Estimates from a network trained on simulations (not calculations):

SnO(SeO4) (C2/c, #15) by ML-DFT (r2SCAN) → electron effective mass 0.45 m0
orthorhombic InGaN2(100) [wurtzite (11-20)] deposited on tetragonal Cu2CdSnS4(001) by ML-r2SCAN+rVV10 with HSE06 band edges → VBO (InGaN2 relative to Cu2CdSnS4) 0.01 eV
La2CaRuO6 (R-3, #148), at 300 K by ML-DFT (r2SCAN) → k_L (no isotope scattering) 1.89 W/(m·K)
C19H11NO2BiS (P-1, #2) by ML-r2SCAN+rVV10 → effective mass of holes 4.9 m0
Co3B4 (Immm, #71) by ML-DFT (r2SCAN) → estimated bandgap 0.00 eV
WRu2Ir (Amm2, #38), neutral Ru vacancy, Ru-rich by ML-DFT (r2SCAN) → E_form 2.98 eV
RbNaTa2Pb2O9 (Amm2, #38) by ML-r2SCAN+rVV10 → formation energy per atom -2.34 eV/atom
non-crystalline In-Zn-Ge-O (cation ratio In:Zn:Ge = 74:17:9) by ML-r2SCAN+rVV10 (remark: a learned potential made the glass) → Young modulus 104 GPa
ZrPd7Ge2 (I4/mmm, #139) by ML-DFT (r2SCAN) → K_0 166 GPa
Rb2NaBrO4 (P21/m, #11) by ML-r2SCAN+U → formation energy per atom -1.08 eV/atom
Mg3Sr on an a-SiO2 substrate by ML-DFT (r2SCAN) (remark: a learned potential made the glass; this method failed a lab check) → effective work function (EWF) 2.99 eV
Sr12ScCo5 (Immm, #71), (010) surface by ML-DFT (r2SCAN) → electron work function 2.54 eV